Surrogate-model predictions

α-quartz silica, iron-potassium pair (Fe_i–K_i)
functional: estimated HSE06
remark: shallow levels aren't counted
E(+3/+2) - E_VBM: 0.88 eV